Estimates for ideal, clean interfaces

When cubic LaMg3(110) on monoclinic SrAl4O7(001) is calculated with surrogate r²SCAN+rVV10 (remark: this method failed a lab check: work of separation), the interface separation energy is 1.6 J/m².

When Ti(0001) on top of Si3N4(10−10) (α-silicon nitride type) is calculated with surrogate r²SCAN+rVV10 (remark: this method failed its lab check), the work of interfacial separation per unit area is 3.9 J/m².

When cubic TmTl(110) on cubic AlP(100) is calculated with surrogate r²SCAN+rVV10 (remark: this method failed a lab check: work of separation), the interface separation energy is 1.9 J/m².

When tetragonal Pb2ZrTiO6(100) [perovskite (110)] on orthorhombic CaZrO3(100) is calculated with surrogate r²SCAN+rVV10, the interface separation energy is 2.9 J/m².

When Pbcn Rh2S3(010) on R-3m KDyS2(10-14) is calculated with surrogate r²SCAN+rVV10, the interface separation energy is 0.7 J/m².

When rhombohedral HgIn(01-12) on trigonal BeF2(10-10) is calculated with surrogate r²SCAN+rVV10 (remark: this method failed a lab check: work of separation), the interface separation energy is 0.4 J/m².

We ran surrogate r²SCAN+rVV10 on cubic GaAs(100) on orthorhombic CaZrO3(010) and found that its interface separation energy is 1.3 J/m².

We ran surrogate r²SCAN+rVV10 on Pm-3m ZrIr3(100) on Fm-3m CeO2(111) (remark: this method failed a lab check: work of separation) and found that its interface separation energy is 2.2 J/m².

We ran surrogate r²SCAN+rVV10 on W(110) on top of litharge-type PbO(001) (remark: this method failed a lab check: a work of adhesion's change between two substrates) and found that its work of interfacial separation per unit area is 0.9 J/m².

When cubic Po(100) on orthorhombic SiSe2(010) is calculated with surrogate r²SCAN+rVV10 (remark: this method failed a lab check: work of separation), the interface separation energy is 0.3 J/m².

We ran surrogate r²SCAN+rVV10 on cubic MgAu(111) on cubic LaMg3(111) and found that its interface separation energy is 2.5 J/m².

When orthorhombic ZrSi2(001) on cubic Bi2Ir2O7(100) is calculated with surrogate r²SCAN+rVV10, the interface separation energy is 2.5 J/m².

When hexagonal RhTe(10-10) on rhombohedral Bi(0001) is calculated with surrogate r²SCAN+rVV10, the interface separation energy is 0.4 J/m².

When cubic Bi2Ru2O7(111) on cubic V3Sb(111) is calculated with surrogate r²SCAN+rVV10, the interface separation energy is 4.5 J/m².

When hexagonal Ti5Si3(10-11) on rhombohedral Sb2Te3(0001) is calculated with surrogate r²SCAN+rVV10 (remark: this method failed a lab check: work of separation), the interface separation energy is 2.2 J/m².

When cubic LaZn(100) on cubic MgAu(110) is calculated with surrogate r²SCAN+rVV10, the interface separation energy is 2 J/m².

When cubic Au(111) on orthorhombic Li3PO4(100) is calculated with surrogate r²SCAN+rVV10 (remark: this method failed a lab check: work of separation), the interface separation energy is 0.6 J/m².

We ran surrogate r²SCAN+rVV10 on Fm-3m PaAs(100) on Cmcm YGe3(001) and found that its interface separation energy is 1.6 J/m².

When P-6m2 MoC(10-10) on Fddd Ag2SO4(011) is calculated with surrogate r²SCAN+rVV10 (remark: this method failed a lab check: work of separation), the interface separation energy is 1.4 J/m².

We ran surrogate r²SCAN+rVV10 on Ca(001) on ZrO2(110) (polar orthorhombic hafnia structure) (remark: this method failed a lab check: a work of adhesion's change between two substrates) and found that its work of interfacial separation per unit area is 1.7 J/m².

When tetragonal In(110) on tetragonal CaZnF4(001) is calculated with surrogate r²SCAN+rVV10 (remark: this method failed a lab check: work of separation), the interface separation energy is 0.3 J/m².

When P4/mmm NbRu(101) on Fm-3m Pd(111) is calculated with surrogate r²SCAN+rVV10, the interface separation energy is 4.8 J/m².

We ran surrogate r²SCAN+rVV10 on orthorhombic Ag2SeO4(011) on cubic Li2S(110) and found that its interface separation energy is 1.3 J/m².

When Au(111) on top of Si3N4(10−10) (β-silicon nitride type) is calculated with surrogate r²SCAN+rVV10 (remark: this method failed its lab check), the work of interfacial separation per unit area is 1.4 J/m².

We ran surrogate r²SCAN+rVV10 on cubic TmTl(100) on orthorhombic Cu2MgSiS4(010) (remark: this method failed a lab check: work of separation) and found that its interface separation energy is 2 J/m².

When hexagonal Tm(0001) on hexagonal Be(0001) is calculated with surrogate r²SCAN+rVV10, the interface separation energy is 3.2 J/m².

When hexagonal ZrB2(10-11) on monoclinic CoGe(001) is calculated with surrogate r²SCAN+rVV10, the interface separation energy is 3.9 J/m².

When cubic MgCu2(100) on orthorhombic Cs2P3(001) is calculated with surrogate r²SCAN+rVV10 (remark: this method failed a lab check: work of separation), the interface separation energy is 0.4 J/m².

We ran surrogate r²SCAN+rVV10 on monoclinic Pt6Si5(001) on cubic K3OI(100) (remark: this method failed a lab check: work of separation) and found that its interface separation energy is 1.7 J/m².

When Im-3m Fe(100) on Pnma SrZnO2(001) is calculated with surrogate r²SCAN+rVV10 (remark: this method failed a lab check: work of separation), the interface separation energy is 1.9 J/m².

When cubic Ni3Ge(110) on tetragonal ZnP2(001) is calculated with surrogate r²SCAN+rVV10 (remark: this method failed a lab check: work of separation), the interface separation energy is 2.8 J/m².

When F-43m CdSe(100) on P-43m Cu3TaTe4(100) is calculated with surrogate r²SCAN+rVV10, the interface separation energy is 0.7 J/m².